Machine-learning estimates, not calculations

Calculations on P42/mnm RuO2(100) on P4/nmm TaMoN(001) with ML-predicted r2SCAN+rVV10 yield a work of separation of 2.7 J/m².